Estimated by a model fitted to DFT

Pbam Ru<sub>5</sub>Si<sub>3</sub> (100)/P6<sub>3</sub>mc CdS (10-10) stack; ML-predicted r²SCAN+rVV10 (remark: this method failed a lab check: work of separation); W<sub>sep</sub>: 1.7 J m⁻²
Ba (110) on Sr-ended SrHfO<sub>3</sub> (101); ML-predicted r²SCAN+rVV10 (remark: this method failed a lab check: a work of adhesion's change between two substrates); W<sub>sep</sub>: 0.87 J m⁻²
P4<sub>2</sub>/mnm V<sub>8</sub>N (110)/Amm2 KNbO<sub>3</sub> (010) stack; ML-predicted r²SCAN+rVV10 (remark: this method failed a lab check: work of separation); W<sub>sep</sub>: 2.24 J m⁻²
I4/m Nb<sub>4</sub>N<sub>5</sub> (100)/Pm-3m LaPd<sub>3</sub> (100) stack; ML-predicted r²SCAN+rVV10; W<sub>sep</sub>: 2.32 J m⁻²
P6/mmm BaAg5(11-21) on Fm-3m ZrB12(100); ML-predicted r²SCAN+rVV10; W<sub>sep</sub>: 2.09 J m⁻²
Sc(0001) on ZrO2(101) (tetragonal zirconia structure); ML-predicted r²SCAN+rVV10 (remark: this method failed a lab check: a work of adhesion's change between two substrates); W<sub>sep</sub>: 2.3 J m⁻²
P4<sub>2</sub>/mnm NiF<sub>2</sub> (100)/P4/mmm K<sub>2</sub>PdCl<sub>4</sub> (100) stack; ML-predicted r²SCAN+rVV10; W<sub>sep</sub>: 0.2 J m⁻²
Fm-3m La (100)/C2/c ZnSiO<sub>3</sub> (110) stack; ML-predicted r²SCAN+rVV10 (remark: this method failed a lab check: work of separation); W<sub>sep</sub>: 2.16 J m⁻²
Pm-3m AuZn (110)/I4/mmm KAgO (101) stack; ML-predicted r²SCAN+rVV10 (remark: this method failed a lab check: work of separation); W<sub>sep</sub>: 0.91 J m⁻²
Fm-3m TaC (100)/P4/mmm FePt (101) stack; ML-predicted r²SCAN+rVV10; W<sub>sep</sub>: 2.59 J m⁻²
P-6m2 WN (0001)/P-3m1 SrZn<sub>2</sub>As<sub>2</sub> (10-11) stack; ML-predicted r²SCAN+rVV10 (remark: this method failed a lab check: work of separation); W<sub>sep</sub>: 2.03 J m⁻²
Pnma PdGe (101)/P6<sub>3</sub>/mmc SrCuAs (0001) stack; ML-predicted r²SCAN+rVV10 (remark: this method failed a lab check: work of separation); W<sub>sep</sub>: 1.18 J m⁻²
Fm-3m LaMg3(111) on I4/mmm Na2HgO2(110); ML-predicted r²SCAN+rVV10 (remark: this method failed a lab check: work of separation); W<sub>sep</sub>: 2.57 J m⁻²
R-3m Bi (01-12)/R-3m Sr<sub>3</sub>P<sub>2</sub>O<sub>8</sub> (0001) stack; ML-predicted r²SCAN+rVV10 (remark: this method failed a lab check: work of separation); W<sub>sep</sub>: 0.28 J m⁻²
P6<sub>3</sub>/mmc Pt<sub>2</sub>B (0001)/Cmce KO (111) stack; ML-predicted r²SCAN+rVV10 (remark: this method failed a lab check: work of separation); W<sub>sep</sub>: 0.74 J m⁻²
P6<sub>3</sub>/mmc Pt<sub>2</sub>B (0001)/I4<sub>1</sub>/a CaWO<sub>4</sub> (112) stack; ML-predicted r²SCAN+rVV10 (remark: this method failed a lab check: work of separation); W<sub>sep</sub>: 0.77 J m⁻²
Pm-3m CoGa (110)/Fm-3m Ir (100) stack; ML-predicted r²SCAN+rVV10; W<sub>sep</sub>: 4.76 J m⁻²
P6<sub>3</sub>/mmc AlTi<sub>4</sub>N<sub>3</sub> (0001)/Pnma GdAlO<sub>3</sub> (110) stack; ML-predicted r²SCAN+rVV10 (remark: this method failed a lab check: work of separation); W<sub>sep</sub>: 2.38 J m⁻²
P6/mmm YCo<sub>5</sub> (11-21)/Fm-3m Al (110) stack; ML-predicted r²SCAN+rVV10; W<sub>sep</sub>: 3.73 J m⁻²
Pm-3m LuMg (110)/R-3m B<sub>6</sub>P (10-11) stack; ML-predicted r²SCAN+rVV10 (remark: this method failed a lab check: work of separation); W<sub>sep</sub>: 4.2 J m⁻²
P6/mmm ThNi<sub>2</sub> (10-10)/P-3m1 Sm<sub>2</sub>O<sub>2</sub>Se (01-11) stack; ML-predicted r²SCAN+rVV10 (remark: this method failed a lab check: work of separation); W<sub>sep</sub>: 2.04 J m⁻²
Fm-3m Au (111)/C2/m MnPS<sub>3</sub> (001) stack; ML-predicted r²SCAN+rVV10 (remark: this method failed a lab check: work of separation); W<sub>sep</sub>: 0.47 J m⁻²
Fm-3m LaSe (100)/P-3m1 Ag<sub>2</sub>F (10-10) stack; ML-predicted r²SCAN+rVV10; W<sub>sep</sub>: 2.3 J m⁻²
Pnnm PtGe<sub>2</sub> (110)/Im-3m Fe (100) stack; ML-predicted r²SCAN+rVV10; W<sub>sep</sub>: 3.36 J m⁻²